Neural-network predictions for possibly hypothetical materials.

Q: What does ML-r2SCAN+rVV10 with HSE06 band edges give for a monoclinic ZrTe3(001)/cubic C(111) Schottky contact, coincidence cell 3 (remark: this method failed a lab check)?
A: The Schottky barrier Φ_n is 3.74 eV.

Q: What does ML-r2SCAN+rVV10 with HSE06 band edges give for a cubic Sr3SnO(110)/cubic RbHgF3(100) Schottky contact (remark: this method failed a lab check)?
A: The Schottky barrier Φ_n is -0.18 eV.